Estimated by a model fitted to DFT

PaOBr₃(101̄) (C2/m) with a MnSe(100) (Fm3̄m) overlayer
functional: estimated r²SCAN+rVV10
work of separation: 0.37 J/m²